Properties predicted by machine learning

compound  space group  case  functional  CV/V [MJ/(m³ K)]
YPSe2S2  P-1  at 300 K  ML-r2SCAN+rVV10  1.47
AgYOTe  P4/nmm  at 300 K  ML-r2SCAN meta-GGA  1.86
ordered TlTe0.5Se1.5  Pnma  at 300 K  ML-r2SCAN+rVV10  1.36
magnesium silver oxide MgAg6O4  Pnna  at 300 K  ML-r2SCAN meta-GGA  2.40
Sc2NdLaBa2O8  P21/c  at 300 K  ML-r2SCAN meta-GGA  2.23
Sr6YInB6O18  R-3  at 300 K  ML-r2SCAN meta-GGA  2.26
Ba2LaIn7P2O19  I212121  at 300 K  ML-r2SCAN meta-GGA  2.33
SbSCl  Pnma  at 300 K  ML-r2SCAN+rVV10  1.56